# Neural-network predictions for real and hypothetical materials (not simulated directly)

ML-r2SCAN gives Hf3Ti8GeP2C2 [Pnma] an interband ε2 (1 eV) of 29.8.
ML-r2SCAN predicts that Ag2Ni5SiB2 [P4/mbm] has an interband ε2 (1 eV) of 33.1.
ML-r2SCAN gives YMg2Li [Cm] an interband ε2 (1 eV) of 33.7.
ML-r2SCAN predicts that Cu3LaCo2 [P4/mmm] has an interband ε2 (1 eV) of 42.1.
ML-r2SCAN+rVV10 gives Sb3N [Pmm2] an interband ε2 (1 eV) of 33.1.
ML-r2SCAN predicts that Ti5Mn4In36Ni14 [Immm] has an interband ε2 (1 eV) of 41.2.
ML-r2SCAN gives Ba2PtAgCd [P21/m] an interband ε2 (1 eV) of 26.8.
ML-r2SCAN gives Sr3Ni4Ge2 [C2/m] an interband ε2 (1 eV) of 20.9.
ML-r2SCAN gives Ni4Rh3Al [P4/mmm] an interband ε2 (1 eV) of 58.
ML-r2SCAN predicts that YRh3BAs [Cmcm] has an interband ε2 (1 eV) of 25.6.
ML-r2SCAN predicts that Sc6IrIn5 [Cmmm] has an interband ε2 (1 eV) of 33.0.
ML-r2SCAN predicts that La7Mn2SiB14Rh14O7 [P-42m] has an interband ε2 (1 eV) of 20.7.
ML-r2SCAN gives InIr2 [Fd-3m] an interband ε2 (1 eV) of 52.0.
ML-r2SCAN predicts that Cu6Zn5Mg [Cmmm] has an interband ε2 (1 eV) of 3.36.
ML-r2SCAN gives LaCuAu4Al2 [R-3m] an interband ε2 (1 eV) of 44.8.
ML-r2SCAN gives SePtCuAg [F-43m] an interband ε2 (1 eV) of 20.5.
ML-r2SCAN predicts that SrPdPt4 [P-6m2] has an interband ε2 (1 eV) of 44.1.
ML-r2SCAN gives SrCd3Ru4O12 [P6/mmm] an interband ε2 (1 eV) of 7.3.
ML-r2SCAN gives Dy8Pd4RhAu2 [P3m1] an interband ε2 (1 eV) of 33.1.
ML-r2SCAN predicts that HoIn3 [Pm-3m] has an interband ε2 (1 eV) of 29.3.
ML-r2SCAN gives Ca2Zn7Ga [P-4m2] an interband ε2 (1 eV) of 23.7.
ML-r2SCAN predicts that SrAu2Co6 [P4/mmm] has an interband ε2 (1 eV) of 40.0.
ML-r2SCAN gives Sr3Pt4Ga2 [C2/m] an interband ε2 (1 eV) of 25.0.
ML-r2SCAN gives Ca4ScIn [P21/m] an interband ε2 (1 eV) of 34.7.